Approximate values: calculated results with some random noise added.

As for Sn substituting for Ge in plane 3 of the Si0.5Ge0.5/amorphous Ni0.50(Si,Ge)0.50 interface (site 4, coordinated by 4 Si, sample 2), the electron barrier height shift with approximate r²SCAN (VASP, relaxed) comes out at about 0.02 eV.
The predicted Eb for N_O⁺³ + V_O⁺² → (N_O-V_O)⁺⁵ (energy released on pairing) for a defect pair of a nitrogen atom occupying an oxygen lattice site and an oxygen monovacancy in monoclinic HfO2 (P2_1/c) (remark: the host may rearrange around N_O–v_O(+5); the host may rearrange around N_O(+3)), using approximate DFT (r2SCAN), is -0.80 eV.
The approximate DFT (r2SCAN) number for the E(−1/−2) - E_VBM of a defect pair of an aluminum atom occupying a silicon lattice site and an oxygen monovacancy in Si2N2O (Cmc2_1) (remark: at or just beyond a band edge in HSE06) is 5.64 eV.
With approximate hybrid DFT (HSE06), the Eb for F_O⁻¹ + F_O⁺¹ → (F_O-F_O)⁰ (energy released on pairing) for F on O's site next to F on O's site in Si2N2O (Cmc21) is about 0.86 eV.
For a system consisting of C incorporated on As or P sites at the In0.5Ga0.5As/InP(001) heterojunction interface (1.43 x 10^14 cm^-2), the approximate DFT (r2SCAN) substitutional impurity energy on the phosphorus site in the bulk region of InP, referenced to the principal interface site is about 0.25 eV.
At the approximate hybrid DFT (HSE06) level, the segregation energy from bulk In0.5Al0.5As for Fe in place of Al, Ga or In at the interface of In0.5Al0.5As on In0.5Ga0.5As(001) (1.44×10¹⁴ per cm²) is -0.04 eV.
For palladium diffusing interstitially in CdTe (q = 0), the three-dimensional migration energy expected from approximate hybrid DFT (HSE06) is 1.3 eV.
The approximate hybrid DFT (HSE06) result for the segregation energy from bulk GaAs of Ge incorporated on Al or Ga sites at the Al0.5Ga0.5As/GaAs(001) heterojunction interface (1.56 x 10^14 cm^-2) is about 0.0 eV.
